Calculated results with some random noise added

approximate HSE06 gives La at a site normally held by Sr directly beside substitutional Sc on the Ti site in tetragonal SrTiO3 (remark: sensitive to the host's soft mode; the perfect host can distort, which the reference lacks) a binding energy of the 0 complex of 0 eV. approximate HSE06 predicts that the Ge_Al substitutional defect as a nearest neighbour of Y on the Al sublattice in wurtzite AlN (remark: the host may rearrange around Ge_Al–Y_Al(-2); some electrons of Ge_Al–Y_Al(-2) may be the host's own; a lower state of Ge_Al–Y_Al(-2) may be missing) has a binding energy at E_F = the conduction band's bottom of 0.5 eV. approximate HSE06 gives a complex of Si replacing a Ge atom and a vacant O site in quartz-type GeO2 (remark: Si_Ge–v_O(+2) may not be converged) a defect-pair binding energy for Si_Ge(0) + v_O(+2) → Si_Ge–v_O(+2) of -0.32 eV. approximate HSE06 gives an extra H atom between lattice sites as a nearest neighbour of the Si-on-Sb substitution in zinc-blende GaSb a neutral complex dissociation energy of 1.8 eV. approximate HSE06 predicts that a complex of S at an O site and an extra, interstitial Li atom in β-Ga2O3 has a fixed-charge binding energy for S_O(+2) + Li_i(+1) → S_O–Li_i(+3) of -0.69 eV. approximate HSE06 predicts that an Au_Si substitution next to a S atom occupying a Si site in diamond cubic Si (Fd-3m) has a binding energy for Au_Si(0) + S_Si(+1) → Au_Si–S_Si(+1) of 1.79 eV. approximate HSE06 predicts that the Li_Zn-Sn_In complex in InGaZnO4 (P2/m) (an ordered alloy) has a binding energy (attraction positive) for Li_Zn(+1) + Sn_In(+1) → Li_Zn–Sn_In(+2) of 0 eV. approximate HSE06 gives the first-neighbour pair formed by substitutional Mg on the C site and one Mg atom in place of a host C atom in diamond (C) an energy lowering upon pairing, Mg_C(-1) + Mg_C(-1) → Mg_C–Mg_C(-2) of 4.47 eV. approximate HSE06 predicts that a magnesium atom occupying a gallium site next to a Ga_i interstitial in wurtzite GaN (P63mc) (remark: Mg_Ga–Ga_i(+2) has rearranged away from the named sites) has a charge-conserving binding energy for Mg_Ga(-1) + Ga_i(+3) → Mg_Ga–Ga_i(+2) of 4.11 eV. approximate HSE06 predicts that C replacing an O atom next to a H interstitial in monoclinic ZrO2 has a neutral-state association energy of 3.47 eV. approximate HSE06 predicts that the F_O-Ge_In pair in bixbyite In2O3 has a binding energy (positive if they attract) (between neutral defects) of -0.49 eV. approximate HSE06 predicts that the C_N-H_i pair in Si2N2O (Cmc21) (remark: C_N–H_i(-2) is lower with its parts further apart) has a binding energy when E_F lies at the conduction band's bottom of -0.37 eV.